Rough figures, taken from calculations and perturbed at random

approximate HSE06 predicts that the (Ga<sub>Sn</sub> + Ta<sub>Sn</sub>) complex in cassiterite (O<sub>2</sub>Sn) has a binding energy (positive if they attract) (Ga_Sn(0) + Ta_Sn(+1) → Ga_Sn–Ta_Sn(+1)) of -0.3 eV.